These calculated values have been blurred a little, so none is exact.

Density functional theory with approximate r²SCAN puts the migration barrier at least along [1 0 0] for In migration by the interstitial mechanism in BAs (F-43m, zinc-blende, charge +1) (remark: In r2SCAN another form that isn't compact lies up to 0.4 eV below the one that the barrier counts from) at about 2.46 eV.
If you need the binding energy E_b (positive means attraction) for neutral pair from neutral constituents for Pt on Si's site next to Zn on Si's site in diamond cubic Si (Fd-3m), approximate HSE gives 2.1 eV.
In the case of Ca hopping between interstitial positions in zincblende ZnTe (doubly positive), the 3D migration barrier from approximate r²SCAN is 1.43 eV.
According to approximate HSE06 (Ansatz, unrelaxed, k points: 2), the segregation energy relative to the bulk for the P-doped a-Co0.50Si0.50/Si contact (sample 2, dopant on Si site 1 in plane 2, with 4 Si neighbors) equals -0.86 eV.
Next is a Σ5(210) grain boundary in Cu with C in hole 1 and S for its roomy atom, where approximate r²SCAN (Ansatz, relaxing) puts the per-defect segregation energy at about -0.64 eV.
With exchange and correlation described by approximate r²SCAN, the interfacial segregation energy relative to bulk AlAs for Mg_Al or Mg_Ga at the AlAs/GaAs(001) interface (0.78×10¹⁴ cm⁻²) is -0.17 eV.
The approximate r²SCAN (Ansatz, on a learned potential's structure, mesh ang: 32) number for the per-defect segregation energy of the Cl-doped W Σ9(114) GB (configuration 2, dopant in place of the host atom with large free volume) is about -2.11 eV.
Note that the approximate r²SCAN+rVV10 with HSE06 band edges E_F − E_v at the interface for the monoclinic NbSb2(10-1)/trigonal HfSe2(0001) contact (remark: this method failed a lab check: a barrier's change between two metals on one substrate) is about 0.74 eV.
In the case of Cr migration by the vacancy mechanism in Ni (Fm-3m, fcc, on Ni's site, paired with a vacancy of Ni), the activation energy for diffusion from approximate r²SCAN is 2.8 eV.
Checked the approximate HSE06 (VASP, unrelaxed) ΔSBH for electrons for S substituting for Si in plane 4 (site 8, 4 Si neighbors) at the a-Ti0.50Si0.50/Si interface, wide sample 7 and got about -0.83 eV.
Modelling an interfacial Tl_Ge or Tl_Si defect in the Ge/Si(110) heterostructure (1.59×10¹⁴ cm⁻²) with approximate HSE, one finds that the total energy with the impurity replacing Ge in the interior of Ge minus that with it at the main interface site is about -0.06 eV.
For a system consisting of a complex of a F-on-O substitution and a Zr-on-Hf substitution in monoclinic HfO2, the approximate r²SCAN lowest obtained energy ΔE_min at 4.98 Å defect spacing and charge +1, measured from the closest-pair configuration is 0.2 eV.
With exchange and correlation described by approximate r²SCAN with HSE06 band edges, the E_c − E_F at the interface for Ge(001) contacted by Hf is about 0.8 eV.
Evaluating the charge-state transition level (2+/+) under the CBM for a complex of a Sc-on-Hf substitution and a Ti-on-Hf substitution in ordered Hf0.5Zr0.5O2 (Pc, no. 7, ordered alloy structure) (remark: the host may rearrange around Sc_Hf–Ti_Hf(+1); the host may rearrange around Sc_Hf–Ti_Hf(+2)) with approximate HSE gives 4.84 eV.
This section concerns Ca on Ga's site next to a vacancy of Ga in wurtzite GaN (P63mc) (remark: the host may rearrange around Ca_Ga–v_Ga(-1); Ca_Ga–v_Ga can rearrange into a lower defect), whose metastable charge-state transition level (−/2−) under the CBM in approximate HSE is 0.93 eV.
For a complex of a Lu-on-Hf substitution and interstitial F in monoclinic HfO2 (P21/c, no. 14) (remark: the host may rearrange around Lu_Hf–F_i(-1); Lu_Hf–F_i can rearrange into a lower defect), the charge-state transition level (−/2−) referenced to the VBM at the approximate PBE0 level of theory is about 2.2 eV.
Our approximate r²SCAN estimate of the 3D migration barrier for Au hopping between interstitial positions in corundum Al2O3 (singly positive) is about 1.0 eV.
Estimated binding energy E_b (positive means attraction) for neutral pair from neutral constituents for a complex of a Si-on-Ga substitution and a Si-on-Ga substitution in cubic GaAs (approximate HSE): -0.6 eV.
